Machine-learning estimates, not calculations

hexagonal NbN(10-10) on a tetragonal ZnF2(110) substrate
functional: surrogate r2SCAN+rVV10
remark: this method failed a lab check: work of separation
work of separation: 1 J m⁻²

Pm-3m TmIn3(111) on P-6m2 GaSe(0001)
functional: surrogate r2SCAN+rVV10
remark: this method failed a lab check: work of separation
work of separation: 0.5 J m⁻²

F-43m ZnSe(111)B on Fm-3m SrF2(111)
functional: surrogate r2SCAN+rVV10
work of separation: 0.6 J m⁻²

ε-GaSe(0001) on a scheelite-type CaWO4(112) substrate
functional: surrogate r2SCAN+rVV10
work of separation: 0.2 J m⁻²

tetragonal Ni3P(100) on a cubic BaO(100) substrate
functional: surrogate r2SCAN+rVV10
remark: this method failed a lab check: work of separation
work of separation: 1.4 J m⁻²

α-Ta(110) on a CaF2-type NiSi2(110) substrate
functional: surrogate r2SCAN+rVV10
work of separation: 4.1 J m⁻²

cubic Ir(111) on a monoclinic HfO2(111) substrate
functional: surrogate r2SCAN+rVV10
remark: this method failed a lab check: work of separation
work of separation: 1.4 J m⁻²

Fd-3m YNi2(111) on R-3c CaCO3(0001)
functional: surrogate r2SCAN+rVV10
remark: this method failed a lab check: work of separation
work of separation: 1.2 J m⁻²

I4/mmm NbGa3(001) on Fm-3m ScB12(110)
functional: surrogate r2SCAN+rVV10
work of separation: 3.4 J m⁻²

Fm-3m Pd(111) on P6/mmm TaB2(10-11)
functional: surrogate r2SCAN+rVV10
work of separation: 3.8 J m⁻²

hcp Er(10-11) on a tetragonal TiAl3(101) substrate
functional: surrogate r2SCAN+rVV10
work of separation: 2.9 J m⁻²

Fddd RuAl2(001) on R-3m BaSiF6(11-20)
functional: surrogate r2SCAN+rVV10
work of separation: 0.5 J m⁻²

hexagonal MoP(10-11) on an AlB2-type YbSi2(11-20) substrate
functional: surrogate r2SCAN+rVV10
work of separation: 2.7 J m⁻²

I4/mcm W5Si3(101) on I4/mcm Mo2B(211)
functional: surrogate r2SCAN+rVV10
work of separation: 4.9 J m⁻²

Pnnm Ti2Se(010) on Fm-3m Rh(111)
functional: surrogate r2SCAN+rVV10
work of separation: 4.4 J m⁻²

Fm-3m NbN(100) on Pm-3m YB6(110)
functional: surrogate r2SCAN+rVV10
work of separation: 2.1 J m⁻²